| Formula | Space group | Case | Functional | Remark | Result |
|---|---|---|---|---|---|
| film of Nb3Be on amorphous HfO2, interfacial oxygen 2 nm⁻² | - | - | ML-r²SCAN | a learned potential made the glass; this method failed a lab check | effective work function 3.8 eV |
| calcium gold silicide (Ca5Au6Si) | Immm | (001)-oriented surface | ML-r²SCAN | - | surface energy 0.7 J/m2 |
| film of Cu3Mo on amorphous HfO2 | - | - | ML-r²SCAN | a learned potential made the glass; this method failed a lab check | effective work function 4.0 eV |
| HfTiBiP | P-3m1 | - | ML-r²SCAN | - | shear modulus 67 GPa |